Predictions of a model fitted to DFT for materials that may not exist (not calculations):

ML-r2SCAN run on Nb2VCo9 (space group P4/mmm), (001) surface finished: E_surf = 2.65 J/m²
ML-r2SCAN run on V4C3N (space group No. 221) finished: estimated band gap = 0.00 eV
ML-r²SCAN+rVV10 with HSE06 band edges run on scandium trialuminide (111) bonded to scandium phosphate (100) finished: E_c − E_F at the interface = 1.71 eV
ML-HSE06 run on SmOF (space group R-3m), Mg on Sm's site (remark: further charges may be stable; 4f levels left out) finished: (0/1−) defect level above the top of the valence band = 0.98 eV